# Neural-network predictions for known or invented materials (not first-principles results)

With ML-r²SCAN+rVV10, we obtain for In30Te65Si5 glass (remark: a learned potential made the glass) an elastic modulus of 23.9 GPa.
With ML-HSE06, we obtain for PdTi7Se16 (space group P1, no. 1) a predicted band gap of 0.00 eV.
With an ML model of the study of adsorption in HSE06 (starting from r²SCAN's structures), we obtain for a (0001) slab of CaNiSi2 (space group R-3m, no. 166) an adsorption energy E_ads of S at the HSE06 level of -2.35 eV.
Calculations on the (010) surface of PtGa3 (space group Cmcm) with ML-r2SCAN yield a WF of 4.51 eV.
Calculations on the Ag–Zn antisite pair in Ag5ZnGa2 (space group Immm, no. 71) (charge: 0) with ML-r²SCAN+rVV10 yield a formation energy of a pair of neighbouring anti-site defects of -0.05 eV.
Calculations on a (010) slab of Sc6MgCu5 (space group Immm, no. 71) with ML-r2SCAN yield a surface energy per unit area of 1.34 J/m2.
With an ML model of a dielectric-dependent hybrid + spin-orbit coupling, we obtain for BaGe0.25Hf0.75O3/YGaO3 on SrTiO3(001) (remark: this method failed a lab check) a conduction band offset ΔE_c (positive if lower in BaHf0.75Ge0.25O3) of 0.12 eV.
With ML-HSE06 + spin-orbit coupling, we obtain for In0.5625Ga0.4375As0.9375P0.0625/Zn0.0625Cd0.25Mg0.6875Se on InP(001) (remark: this method failed a lab check) a valence band offset ΔE_v (positive if lower in Zn0.0625Cd0.25Mg0.6875Se) of 1.41 eV.
With ML-r2SCAN, we obtain for ThMnCr12Si11 (space group P-3m1, no. 164) a room-temperature resistivity of 93 μΩ cm.
Calculations on InSb0.125As0.875/Ga0.75Al0.25Sb on Zn0.375Cd0.625Te(001) with ML-HSE06 + spin-orbit coupling (remark: this method failed a lab check) yield a conduction band offset ΔE_c (positive if lower in InAs0.875Sb0.125) of 0.97 eV.
With ML-HSE06 + spin-orbit coupling, we obtain for In0.0625Ga0.9375N/Al0.875Ga0.125N on GaN(10−10) (remark: this method failed a lab check) a valence band offset ΔE_v (positive if lower in Al0.875Ga0.125N) of 0.58 eV.
Calculations on NiMnAl2O6 (space group P2_1/c, no. 14) (at 300 K) with ML-r²SCAN+U yield a κ_L (isotopically pure) of 9.3 W m-1 K-1.